According to ML-r²SCAN+rVV10, the (110) surface of Ag2CdI4 (I-4) (from the bulk band edges) has an ionization potential of 6.4 eV.
At the ML-HSE06 level, the (102) surface of Na2CaV2O7 (P-1) (from the bulk band edges) shows an ionization potential of 8.0 eV.
According to ML-HSE06, BaLaCuTe3(100) surface (P2_1/m, No. 11) (from the bulk band edges) has an ionization potential of 5.2 eV.
At the ML-HSE06 level, Ca5NbSb3O15(11-2) surface (P-1, No. 2) (from the bulk band edges) shows an ionization potential of 7.8 eV.
According to ML-HSE06, Al4SiSb2Te(110) surface (I-42m, No. 121) (from the bulk band edges) has an ionization potential of 5.3 eV.
According to ML-r²SCAN, ZnGa2TiP4(001) surface (I-42m, No. 121) (from the bulk band edges) has an ionization potential of 5.3 eV.
At the ML-HSE06 level, the (110) surface of Hf7SnO16 (Pccn) (from the bulk band edges) shows an ionization potential of 7.7 eV.
According to ML-r²SCAN, Ge3O4(100) surface (Pbam, No. 55) (from the bulk band edges) has an ionization potential of 5.6 eV.